Machine-learning estimates, not calculations

trigonal CaMg₂Sb₂(0001) with a cubic ScPd₃(100) overlayer by estimated r²SCAN+rVV10 (remark: this method failed a lab check: work of separation) -> separation work 1.93 J/m²
Ru-terminated caesium chloride-structured RuSi(111)–Bi(0001) interface by estimated r²SCAN+rVV10 (remark: this method has passed no lab check, and failed one on pairs that react) -> ideal work of separation (W_sep) 1.89 J/m²
rock salt-structured HfC(001)–Li(110) interface by estimated r²SCAN+rVV10 (remark: this method has passed no lab check, and failed one on pairs that react) -> ideal work of separation (W_sep) 1.75 J/m²
Pnnm CuSe2(001) on P63/mmc Zn(0001) by estimated r²SCAN+rVV10 -> separation work 0.99 J/m²